Surrogate-model predictions

ML-predicted HSE06 gives Au in place of one Si atom paired with a Ni interstitial in 3C-SiC [F-43m] (remark: shallow levels aren't counted) a transition level above valence band (0/-1) of 1.18 eV.

ML-estimated HSE06 gives a Lu atom occupying a Hf site next to an extra, interstitial Mn atom in monoclinic HfO2 a defect-pair binding energy for Lu_Hf(-1) + Mn_i(+2) → Lu_Hf–Mn_i(+1) of 0.7 eV.

ML-predicted HSE06 predicts that migration of interstitial Hf in Al2O3 [C2/m] (θ-phase, charge 0) has a hopping barrier for long-range diffusion of 1.29 eV.

ML-HSE06 predicts that an extra N atom between lattice sites in the first coordination shell of the O vacancy in monoclinic ZrO2 [P21/c] has a binding energy for all-neutral constituents of 4.26 eV.

ML-predicted HSE06 gives a nearest-neighbor pair of a Ti_Cu substitution and substitutional silver on the copper sublattice in Cu2O [Pn-3m] a binding energy of the pair in charge state +1 of 0.16 eV.

ML-estimated HSE06 gives migration of interstitial I in HfZrO4 [Pc] (ordered ferroelectric, charge +1) a migration energy of 1.14 eV.

ML-predicted HSE06 predicts that C at a site normally held by N as a nearest neighbour of an interstitial O atom in wurtzite AlN [P63mc] (remark: shallow levels aren't counted) has an energy of the 0/-1 transition above the valence band top of 2.06 eV.

ML-estimated HSE06 predicts that a complex of iron in place of one gallium atom and molybdenum replacing a gallium atom in β-Ga2O3 has a binding energy of the complex formed via Fe_Ga(0) + Mo_Ga(+2) → Fe_Ga–Mo_Ga(+2) of 0.09 eV.